Properties predicted by machine learning:

## In0.9375Al0.0625As0.875Sb0.125/Ga0.8125In0.1875As interface, pseudomorphic on InP(001)
ML-HSE06 with spin–orbit coupling results
remark: this method failed a lab check
hole barrier from In0.9375Al0.0625As0.875Sb0.125 into In0.1875Ga0.8125As: 0.2 eV